Within ML-DFT-HSE06, NbTaAg6Te8(001) surface (P-4m2, No. 115) (from the bulk band edges) is found to have a valence band maximum below the vacuum level of 4.64 eV.

CdPbSrO2Br2(100) surface (Cm, No. 8) (from the bulk band edges) was studied in ML-DFT-HSE06, where its valence band maximum below the vacuum level equals 6.84 eV.

SnCd4Li5As3 (P-42m, No. 111) was studied in ML-DFT-r2SCAN, where its shear modulus equals 30.6 GPa.

Within ML-r²SCAN+rVV10, amorphous Ga52Sb20Te18S10 (remark: a learned potential made the glass) is found to have an energy of formation from the elements of -0.16 eV/atom.

K6CaLa2Nb4TeO19 (P21/c) was studied in ML-DFT-HSE06, where its predicted band-gap energy equals 4.06 eV.

two-layer NiI2 was studied in ML-r²SCAN+rVV10 (remark: this method failed a lab check), where its work of separation W_sep equals 0.228 J/m².

Within ML-r²SCAN+rVV10, AsPS6 (Pmma) (remark: without LO-TO splitting) is found to have a maximum zone-center phonon frequency (no LO-TO splitting) of 615 1/cm.

Within ML-r²SCAN+rVV10, PrZrCl7 (P-1) is found to have an electron effective mass of 4.7 mₑ.

Ti4Ni3Zn (R-3m) was studied in ML-DFT-r2SCAN, where its predicted band-gap energy equals 0.00 eV.

MnGeO4 (Pmc21, No. 26) was studied in ML-r²SCAN+U (remark: without LO-TO splitting), where its maximum zone-center phonon frequency (no LO-TO splitting) equals 800 1/cm.

Within ML-r²SCAN with HSE06 band edges, a Sr-on-Cu antisite in Cu2SrSe2 (Fddd, No. 70) (remark: further charges may be stable) is found to have a (+1/0) donor level above the valence band of 1.69 eV.

Within ML-r²SCAN on a learned potential's paths, B interstitial migration in Y2MnBBi (P-1, No. 2) (path: the easiest) is found to have a migration energy barrier of 1.05 eV.

Within ML-DFT-r2SCAN, Rh3Ni3Co3Ga3Tm2 (I-4m2, No. 119) is found to have a shear modulus of 61 GPa.

URa2K3O6 (Cmmm, No. 65) was studied in ML-r²SCAN+U, where its shear modulus equals 25.5 GPa.

Within ML-r²SCAN+rVV10, Al5AgTe8 (C2, No. 5) is found to have a predicted band-gap energy of 1.22 eV.

a TmOI(001)/InN(11-20) stack was studied in ML-r²SCAN+rVV10 with HSE06 band edges (remark: 4f levels left out), where its band offset VBM(film) − VBM(substrate) equals -1.29 eV.

CrMnP2O8(011) surface (P21/m, No. 11) (from the bulk band edges) was studied in ML-DFT-r2SCAN, where its valence band maximum below the vacuum level equals 8.09 eV.

Within ML-r²SCAN+rVV10, InBa3N3 (Pnma, No. 62) is found to have an electron effective mass of 0.46 mₑ.

Within ML-DFT-r2SCAN, Si3O4Br2(100) surface (P42/n, No. 86) is found to have a valence band maximum below the vacuum level of 6.84 eV.

Within ML-DFT-r2SCAN, FrUSbO6 (Imma) is found to have a formation enthalpy of -2.49 eV/atom.

Within ML-DFT-r2SCAN, SnCrO2 (R-3m, No. 166) is found to have an intrinsic resistivity at 300 K of 9.7 μΩ·cm.

O migration by the vacancy mechanism in Gd3Sc5O12 (Ia-3d) (charge: -2, path: the easiest) was studied in ML-HSE06 on a learned potential's paths, where its migration energy barrier equals 0.46 eV.

P42/mnm GeO2(101) on Cmc21 BaMgF4(010) was studied in ML-r²SCAN+rVV10 with HSE06 band edges, where its band offset VBM(film) − VBM(substrate) equals 2.19 eV.

Within ML-DFT-r2SCAN, ZnY14Sb7C22 (R-3m, No. 166) is found to have a direction-averaged coefficient of linear thermal expansion (CLTE) at room temperature of 7.6 ppm/K.